Surrogate-model predictions

LaAlO3 (#167), Mo interstitial migration, rhombohedral, q=+2 | estimated DFT-r2SCAN | migration barrier 1.69 eV
Y3Al5O12 (#230), Sn interstitial migration, garnet, q=+2 | surrogate DFT-HSE06 | migration barrier 1.08 eV
ZnSe (F-43m), Zr migration by the vacancy mechanism, zinc-blende, on Zn's site, paired with a vacancy of Zn, charge -2 | estimated DFT-r2SCAN | migration barrier 1.66 eV
TiO2 (#136), Mo interstitial migration, rutile, q=+2 | estimated DFT-r2SCAN | migration barrier 1.65 eV
Ga2O3 (#12), W interstitial migration, β-phase, q=+2 | surrogate DFT-HSE06 | migration barrier 1.44 eV
ZrO2 (#14), Ru interstitial migration, monoclinic, q=+2 | estimated DFT-r2SCAN | migration barrier 3.51 eV
LiTaO3 (#161), Sn interstitial migration, rhombohedral, q=+2 | surrogate DFT-r2SCAN | migration barrier 1.73 eV
Ge (#227), Se interstitial migration, diamond-cubic, q=0 | ML-DFT-r2SCAN | migration barrier 1.33 eV
BeO (#186), I–vacancy pair moving on the O sublattice, wurtzite, q=+3 | estimated DFT-r2SCAN | migration barrier 3.8 eV
Cu2O (#224), Zr interstitial migration, cuprite, q=+4 | ML-DFT-r2SCAN | migration barrier 1 eV
GaP (#216), As interstitial migration, zinc-blende, q=+2 | estimated DFT-r2SCAN | migration barrier 0.92 eV
ZnS (#216), La interstitial migration, zinc-blende, q=+3 | estimated DFT-r2SCAN | migration barrier 1.29 eV